# ML estimates (not first-principles results)

crystal  space group  theory  result
La3TaO7(001)/HfSe3(001) stack  -  ML-r²SCAN+rVV10 with HSE06 band edges  conduction offset (film less substrate) 3.75 eV
Ba2Cu2InO12Y  P-1  ML-DFT-r2SCAN  formation energy with spin-orbit coupling -1.70 eV/atom